Within ML-HSE06+SOC, the GaAs/In0.3125Al0.6875As0.25P0.75 interface, (110) orientation, at the in-plane lattice constant of InAs (remark: this method failed a lab check) is found to have an Ec(second layer) - Ec(first layer) of 0.68 eV. the Ge0.71875Si0.28125/GaAs interface, (001) orientation, at the in-plane lattice constant of Si0.5Ge0.5 was studied in ML-HSE06+SOC (remark: this method failed a lab check), where its Ec(second layer) - Ec(first layer) equals 0.03 eV. the Ga0.5In0.5P/MgSe0.5625S0.4375 interface, (001) orientation, at the in-plane lattice constant of GaAs was studied in ML-HSE06+SOC (remark: this method failed a lab check), where its Ec(second layer) - Ec(first layer) equals 0.33 eV. Within ML-HSE06+SOC, the Cd0.8125Zn0.1875Se/InP interface, (001) orientation, at the in-plane lattice constant of GaAs (remark: this method failed a lab check) is found to have an Ec(second layer) - Ec(first layer) of 0.34 eV. Within ML-HSE06+SOC, the InP/Ga0.3125In0.6875P interface, (110) orientation, at the in-plane lattice constant of Ge (remark: this method failed a lab check) is found to have an Ec(second layer) - Ec(first layer) of 0.15 eV. Within ML-HSE06+SOC, the In0.0625Al0.5Ga0.4375N/In0.1875Al0.375Ga0.4375N interface, (10−10) orientation, at the in-plane lattice constant of GaN (remark: this method failed a lab check) is found to have an Ec(second layer) - Ec(first layer) of -0.43 eV. Within ML-HSE06+SOC, GaAs/Al0.125Ga0.875As0.75Sb0.25 on GaAs(001) (remark: this method failed a lab check) is found to have an Ec(second layer) - Ec(first layer) of 0.14 eV. Within ML-HSE06+SOC, the CdSe/Al0.4375Ga0.5625As0.375P0.625 interface, (110) orientation, at the in-plane lattice constant of GaP (remark: this method failed a lab check) is found to have an Ec(second layer) - Ec(first layer) of 0.96 eV. the Mg0.75Zn0.25S/MgSe0.1875S0.8125 interface, (001) orientation, at the in-plane lattice constant of Si0.75Ge0.25 was studied in ML-HSE06+SOC (remark: this method failed a lab check), where its Ec(second layer) - Ec(first layer) equals 0.11 eV. Within ML-HSE06+SOC, the Ge0.65625Si0.34375/ZnTe0.0625Se0.9375 interface, (001) orientation, at the in-plane lattice constant of Si0.5Ge0.5 (remark: this method failed a lab check) is found to have an Ec(second layer) - Ec(first layer) of 0.03 eV. the Ge/Mg0.6875Zn0.3125Se interface, (110) orientation, at the in-plane lattice constant of Ge was studied in ML-HSE06+SOC (remark: this method failed a lab check), where its Ec(second layer) - Ec(first layer) equals 0.26 eV. the Ge0.40625Si0.59375/Si0.59375Ge0.3125Sn0.09375 interface, (001) orientation, at the in-plane lattice constant of Si0.875Sn0.125 was studied in ML-HSE06+SOC (remark: this method failed a lab check), where its Ec(second layer) - Ec(first layer) equals 0.09 eV. the AlSb0.375As0.625/Al0.8125In0.1875As interface, (001) orientation, at the in-plane lattice constant of GaAs was studied in ML-HSE06+SOC (remark: this method failed a lab check), where its Ec(second layer) - Ec(first layer) equals 0.09 eV. AlSb0.875P0.125/AlAs0.6875Sb0.3125 on InP(001) was studied in ML-HSE06+SOC (remark: this method failed a lab check), where its Ec(second layer) - Ec(first layer) equals -0.12 eV. the InAs/In0.6875Al0.3125As0.125P0.875 interface, (001) orientation, at the in-plane lattice constant of InP was studied in ML-HSE06+SOC (remark: this method failed a lab check), where its Ec(second layer) - Ec(first layer) equals 0.83 eV. the ZnSe/AlP0.125As0.875 interface, (001) orientation, at the in-plane lattice constant of InP was studied in ML-HSE06+SOC (remark: this method failed a lab check), where its Ec(second layer) - Ec(first layer) equals 0.09 eV. Within ML-HSE06+SOC, the Al0.625In0.375N/Ga0.625Al0.375N interface, (0001) orientation, at the in-plane lattice constant of Al0.1875Ga0.8125N (remark: this method failed a lab check) is found to have an Ec(second layer) - Ec(first layer) of 0.87 eV. Within ML-HSE06+SOC, In0.1875Al0.8125P/GaP on GaAs(001) (remark: this method failed a lab check) is found to have an Ec(second layer) - Ec(first layer) of 0.15 eV. Al0.875Ga0.125As0.375Sb0.625/In0.5Ga0.5P on InP(001) was studied in ML-HSE06+SOC (remark: this method failed a lab check), where its Ec(second layer) - Ec(first layer) equals -0.44 eV. Within ML-HSE06+SOC, GaAs0.9375P0.0625/In0.1875Ga0.8125As0.875P0.125 on In0.4375Al0.5625As0.75P0.25(110) (remark: this method failed a lab check) is found to have an Ec(second layer) - Ec(first layer) of -0.03 eV. Al0.0625Ga0.9375As0.5625Sb0.4375/Cd0.1875Mg0.8125S0.125Se0.875 on InP(001) was studied in ML-HSE06+SOC (remark: this method failed a lab check), where its Ec(second layer) - Ec(first layer) equals 0.23 eV. the Cd0.3125Mg0.6875S0.625Te0.375/Zn0.4375Hg0.5625Se interface, (001) orientation, at the in-plane lattice constant of InP was studied in ML-HSE06+SOC (remark: this method failed a lab check), where its Ec(second layer) - Ec(first layer) equals -1.38 eV. Within ML-HSE06+SOC, the GaSb0.5As0.5/In0.3125Al0.6875As0.1875P0.8125 interface, (001) orientation, at the in-plane lattice constant of AlAs0.375Sb0.625 (remark: this method failed a lab check) is found to have an Ec(second layer) - Ec(first layer) of 0.16 eV. the In0.1875Al0.375Ga0.4375N/In0.1875Al0.6875Ga0.125N interface, (0001) orientation, at the in-plane lattice constant of Al0.0625Ga0.9375N was studied in ML-HSE06+SOC (remark: this method failed a lab check), where its Ec(second layer) - Ec(first layer) equals 0.35 eV. Hg0.5625Zn0.1875Cd0.25S0.75Se0.25/In0.75Ga0.25As on InAs(110) was studied in ML-HSE06+SOC (remark: this method failed a lab check), where its Ec(second layer) - Ec(first layer) equals 0.16 eV. Within ML-HSE06+SOC, the In0.25Al0.5Ga0.25As0.625Sb0.375/Al0.4375In0.5625As interface, (001) orientation, at the in-plane lattice constant of InP (remark: this method failed a lab check) is found to have an Ec(second layer) - Ec(first layer) of -0.33 eV. GaSb/In0.5Al0.5As0.8125Sb0.1875 on ZnTe(110) was studied in ML-HSE06+SOC (remark: this method failed a lab check), where its Ec(second layer) - Ec(first layer) equals -0.45 eV. the Ga0.5In0.5As/In0.1875Al0.8125As0.75Sb0.25 interface, (110) orientation, at the in-plane lattice constant of InP was studied in ML-HSE06+SOC (remark: this method failed a lab check), where its Ec(second layer) - Ec(first layer) equals 0.91 eV. Within ML-HSE06+SOC, Cd0.0625Mg0.9375Se/In0.875Al0.125As on InAs(001) (remark: this method failed a lab check) is found to have an Ec(second layer) - Ec(first layer) of -1.06 eV. Within ML-HSE06+SOC, Si0.78125Ge0.125Sn0.09375/In0.625Ga0.375As0.5P0.5 on GaP0.3125Sb0.6875(001) (remark: this method failed a lab check) is found to have an Ec(second layer) - Ec(first layer) of 0.18 eV. the In0.4375Ga0.5625As0.6875P0.3125/Al0.875In0.125P interface, (001) orientation, at the in-plane lattice constant of In0.125Ga0.875As was studied in ML-HSE06+SOC (remark: this method failed a lab check), where its Ec(second layer) - Ec(first layer) equals 0.02 eV. Within ML-HSE06+SOC, the InP0.4375As0.5625/CdSe0.9375S0.0625 interface, (110) orientation, at the in-plane lattice constant of GaSb (remark: this method failed a lab check) is found to have an Ec(second layer) - Ec(first layer) of 0.20 eV.